# A fitted model's guesses for known or invented materials

crystal  symmetry  system  functional  remark  result
(100)-oriented ordered Cd₀.₅Mg₀.₅P₂ surface  Pna2₁  -  ML-r2SCAN meta-GGA  -  ionisation energy 4.8 eV
Sc3Ni4Sn13  Pm-3n  -  ML-r2SCAN meta-GGA  -  modulus of rigidity 27 GPa
BiBaIO₆  P312  -  ML-PBE0  -  static dielectric constant 14
(11-2)-oriented BSiO₂N surface  Cc  -  ML-r2SCAN meta-GGA  -  E_surf 1.4 J/m^2
FeLiP  P4/nmm  -  ML-GGA-PBEsol  -  ρ(300 K) 45 μΩ-cm
BaNb₄O₆(001)/GdGaO₃(001) interface  -  -  ML-r²SCAN+rVV10 with HSE06 band edges  this method failed a lab check; 4f levels left out  n-type Schottky barrier 2.2 eV
Ba3Mg6ZrAg  Fd-3m  -  ML-r2SCAN meta-GGA  -  estimated VBM–CBM gap 0.0 eV
HfSr₂O₄  I4/mmm  Au_{Hf} defect  ML-HSE06 hybrid DFT  further charges may be stable  ε(0/1+) − E_v 1.2 eV
amorphous Ga₄Ge₆Sb₂₀Se₇₀ (at.%)  -  -  ML-r²SCAN+D3  a learned potential made the glass  estimated band gap excluding tail states 1.3 eV
As(0001)/single-layer ZrS₂ junction  -  -  ML-r²SCAN+rVV10  -  work of separation without relaxation 0.3 J/m^2
(01-15)-oriented Au₃Pt₆Ag₁₀GaZn₄ surface  R-3  -  ML-r2SCAN meta-GGA  -  E_surf 1.1 J/m^2
(001)-oriented Mo₄Cr₈Y₁₅S₃ surface  P4/nmm  -  ML-r2SCAN meta-GGA  -  E_surf 0.7 J/m^2
Ag₂CoHfAsS₆  Pmn2₁  -  ML-r²SCAN and PBEsol+U  -  optical dielectric constant 11
Ra₂₄Cr₇O₄₈Se  Cc  -  ML-HSE06 hybrid DFT  -  estimated VBM–CBM gap 2.0 eV
amorphous Ge₉As₂₅Se₆₆ (at.%)  -  -  ML-r²SCAN+rVV10  a learned potential made the glass  formation energy per atom -0.1 eV per atom
Ga₂PuNa₂BCl₃  C2/m  -  ML-r²SCAN+rVV10  -  unscreened plasma frequency 1.1 eV
aluminum containing dissolved cadmium at 800 kelvin  -  -  ML-r2SCAN meta-GGA  -  GB segregation free energy -0.4 eV
(11-28)-oriented LaSe₃ surface  P6₃/mmc  -  ML-r²SCAN+rVV10  -  workfunction 4.9 eV
BiTcNa₃Cl₉  P4/nmm  -  ML-r²SCAN and r²SCAN+rVV10  -  optical dielectric constant 3.4
wurtzite-derived WZn₃N₄  -  Niᵢ defect, in the growth environment that most promotes this defect  ML-r²SCAN with HSE06 band edges  further charges may be stable  midgap formation energy 3.6 eV
PdCa₂O₄  Pbam  -  ML-HSE06 hybrid DFT  -  optical dielectric constant 5.0
CaFe10Te16  C2221  -  ML-r²SCAN+U  -  modulus of rigidity 11 GPa
Rh₇Ru₅  P-1  -  ML-BEEF-vdW  -  estimated VBM–CBM gap 0.0 eV
AuZn(111)/Ba₂TiO₄(10-1) interface  -  -  ML-r²SCAN+rVV10 with HSE06 band edges  this method failed a lab check  n-type Schottky barrier 2.2 eV
CoAl(110)/SrTiO₃(100) interface  -  -  ML-r²SCAN+rVV10 with HSE06 band edges  this method failed a lab check  n-type Schottky barrier 0.3 eV
Sn₅CdS₈  F-43m  -  ML-r2SCAN meta-GGA  -  E_f -0.5 eV per atom
amorphous Sb₄₃Te₁₈S₃₉ (at.%)  -  -  ML-r²SCAN+rVV10  a learned potential made the glass  formation energy per atom -0.1 eV per atom
Fm-3m SrF2(111) on Pnma PbBr2(100), fit 3  -  -  ML-r²SCAN+rVV10 with HSE06 band edges  -  valence band offset of the film with respect to the substrate -2.3 eV
IrO₂/Ge(111) metal-semiconductor junction  -  -  ML-r2SCAN meta-GGA  -  interfacial energy -1.8 J/m^2
HfRb₂TeO₆  Fm-3m  -  ML-r2SCAN meta-GGA  -  E_f -2.2 eV per atom
IrNb5Mg4  C2/m  -  ML-r2SCAN meta-GGA  -  unscreened plasma frequency 3.3 eV
AuIn₂(111)/single-layer MoS₂ junction  -  -  ML-r²SCAN+rVV10  -  work of separation without relaxation 0.5 J/m^2